Formula & Symmetry & Case & Method & Remark & Formation energy for EF in the middle of the band gap [eV] \\
\hline
LaCuOS & P4/nmm & Mg on Cu's site, in the growth that favours it most & ML-r2SCAN with HSE06 band edges & further charges may be stable & 1.91 \\